Surrogate-model predictions

| Compound | Space group | Case | Method | Migration energy [eV] |
|---|---|---|---|---|
| BeO | P63mc | mobile interstitial In with charge +1, wurtzite | ML-predicted r2SCAN | 1.09 |